sodium tungsten oxide Na₄WO₅ [I4] / ML-r2SCAN+U / K0: 65 GPa
Mn4ZnInC2 [P-6m2] / ML-r2SCAN / K0: 132 GPa
Pm-3m HoTl(100) on Fd-3m C(100) / ML-r2SCAN+rVV10 with HSE06 band edges (remark: this method failed a lab check; 4f levels left out) / n-type SBH: 4.3 eV
Y2Zn6Sn3Ge3 [P4mm] / ML-r2SCAN / predicted E_gap: 0.0 eV
potassium tungsten fluoride KWF₅ [C2/c] / ML-r2SCAN / effective hole mass: 15 m_0
amorphous gallium-germanium-antimony-tellurium (18 at.% Ga, 22 at.% Ge, 13 at.% Sb and 47 at.% Te) / an ML model of a learned potential / ρ: 5.4 g/cm³
Cmcm NbB(010) on Pnnm InS(010) / ML-r2SCAN+rVV10 (remark: this method failed a lab check) / work per unit area to separate the interface into two free surfaces: 3.2 J m⁻²
barium manganese tantalum oxide Ba₃MnTa₂O₉ [P3̄m1], (0001)-oriented surface, from the bulk band edges / ML-r2SCAN+U / ionisation energy: 3.1 eV
Ni4B6O13 [I-43m] / ML-r2SCAN+U / shear modulus G: 99 GPa
amorphous Ge₂₁.₄Si₆.₆Zn₃.₄Ti₃.₁O₆₅.₅ / ML-r2SCAN (remark: a learned potential made the glass) / static dielectric constant: 6.5
Ca₂CO₄ [Pnma], neutral C vacancy (VC), carbon-rich environment / ML-r2SCAN / E_form: 7.8 eV
amorphous Te₁₄.₇Al₁₄.₇Ti₆.₄O₆₄.₂ / ML-r2SCAN+rVV10 (remark: a learned potential made the glass) / energy of formation ΔEf: -2.3 eV atom⁻¹
KSnO₁₀N₃ [R3] / ML-r2SCAN / high-frequency dielectric constant ε∞: 2.4
PtSn on amorphous Al2O3 / ML-r2SCAN (remark: a learned potential made the glass) / work of separation W_sep without relaxation: 0.5 J m⁻²
LaNi₆Zn₆ intermetallic [Immm] / ML-r2SCAN / E_form: -0.2 eV atom⁻¹
ordered Hg₀.₇₅Cd₀.₂₅S [I4̄2m], S hopping between interstitial positions, path: the easiest / ML-r2SCAN on a learned potential's paths / migration energy ΔEm: 0.3 eV